Task: estimate the ML-r2SCAN result for TlGaTi4O10 (I4/m).
Answer: bulk modulus 131 GPa

Task: estimate the ML-r2SCAN result for Na3Cr2US6 (C2/m, no. 12).
Answer: bulk modulus 55 GPa